Estimates, from a fitted model

# ML-estimated elastic constant c12 [GPa]; ML-estimated atomic volume [Å³]; ML-estimated bulk modulus [GPa]; ML-estimated Debye temperature [kelvins]
Fe$_{2.15}$Ni$_{1.85}$ = 120 11.49 165 413
HoMn$_{3}$ = 40 16.78 80 307
Si$_{2}$Ti$_{2}$Pb$_{2}$SeS$_{9}$ = 27 22.1 37.7 244
Cs2CrFe3O7 = 57 16.02 68 322
Sc$_{3}$GdSbP$_{3}$ = 42 21.4 84 375
PO (phosphorus monoxide) = 9 16.57 12.5 298
Cu$_{0.75}$Ni$_{0.25}$Pb$_{5}$ = 35 26.7 42.5 123
Fe$_{0.49}$Co$_{0.51}$ = 150 11.62 189 485